Surrogate-model predictions for materials that may not exist (not calculations).

ML-r2SCAN meta-GGA gives MnAu4Zn3 [P4/mmm] an elastic shear modulus of 24 GPa.

ML-r²SCAN with HSE06 band edges predicts that Zn on In's site in SrIn2O4 [Pnma] (remark: further charges may be stable) has a (0/−1) CTL above the VBM of 1.3 eV.